Estimates for ideal, clean interfaces

film of BaAgSb(10$\bar{1}$0) [P6$_3$/mmc] on SiO$_2$(001) [P4$_1$2$_1$2] | ML-predicted r2SCAN+rVV10 | separation work 1.51 J/m²
film of HfSi(210) [Pnma] on Ni$_5$Ge$_3$(110) [C2] | ML-predicted r2SCAN+rVV10 | separation work 2.84 J/m²
film of WSe$_2$(0001) [P6$_3$/mmc] on CuGaO$_2$(01$\bar{1}$2) [R$\bar{3}$m] | ML-predicted r2SCAN+rVV10 | separation work 0.42 J/m²
film of Ti$_6$Ge$_5$(010) [Ibam] on LuRh$_2$(100) [Fd$\bar{3}$m] | ML-predicted r2SCAN+rVV10 | separation work 3.89 J/m²
film of Ti$_2$InN(0001) [P6$_3$/mmc] on K(111) [Im$\bar{3}$m] | ML-predicted r2SCAN+rVV10 | separation work 1.08 J/m²
film of ZrRu(100) [Pm$\bar{3}$m] on CsPbF$_3$(100) [Pm$\bar{3}$m] | ML-predicted r2SCAN+rVV10 (remark: this method failed a lab check: work of separation) | separation work 1.79 J/m²
Ti(0001)/Ta$_3$N$_5$(110) (pseudobrookite type) | ML-predicted r2SCAN+rVV10 (remark: this method failed its lab check) | ideal work of separation (W$_{sep}$) 4.07 J/m²
Tl(0001) on MoB2(10−14) (rhombohedral MoB2 structure) | ML-predicted r2SCAN+rVV10 (remark: this method has passed no lab check, and failed one on pairs that react) | ideal work of separation (W$_{sep}$) 1.58 J/m²